# Machine-learning estimates for known or invented materials

ML-r2SCAN+U predicts that Ba2SrTiO5 (space group Ima2) has an ε_inf of 4.06.
ML-r2SCAN gives amorphous In87Hf13 oxide (remark: a learned potential made the glass) an ε_s of 17.0.
ML-r2SCAN predicts that a neutral O vacancy in RbMnP3O9 (space group Pm) (O-rich) has an energy of formation of 3.92 eV.
ML-r2SCAN with HSE06 band edges predicts that Mg on O's site in SnTa2O6 (space group C2/c) (in the growth that favours it most) (remark: further charges may be stable) has a formation energy with the Fermi level at midgap of 3.12 eV.
ML-r2SCAN predicts that the SrMgPt2In(112) surface (space group I-4m2) has a specific surface energy of 0.93 J m⁻².
ML-r2SCAN+rVV10 predicts that Ti(0001) on MgWO4(010) (wolframite structure) (remark: this method failed a lab check) has a separation work of 2.49 J m⁻².
ML-r2SCAN gives Ge and Si on each other's sites in Hf2Ge3Si (space group C2221) (charge: 0) a formation energy of a close antisite pair of 0.00 eV.
ML-HSE06 predicts that Mg3CdO11 (space group P2/m) has a formation enthalpy of -1.04 eV per atom.